Rough figures, taken from calculations and perturbed at random

approximate HSE06 run on baddeleyite (ZrO₂), Mg–Ti complex (MgZr–TiZr) finished: binding energy (positive if they attract) (Mg_Zr(-2) + Ti_Zr(0) → Mg_Zr–Ti_Zr(-2)) = 0.47 eV
approximate HSE06 run on alpha-Al₂O₃ (R3̄c), Hf–Zn complex (HfAl–ZnAl) finished: binding energy (positive if they attract) (Hf_Al(+1) + Zn_Al(+1) → Hf_Al–Zn_Al(+2)) = -0.26 eV
approximate HSE06 run on m-HfO₂, Nb–Zr complex (NbHf–ZrHf) finished: binding energy (positive if they attract) (between neutral defects) = -0.3 eV
approximate HSE06 run on 4H-SiC (P63mc), B on Si's site next to interstitial H finished: binding energy (positive if they attract) (B_Si(-1) + H_i(+1) → B_Si–H_i(0)) = 2.28 eV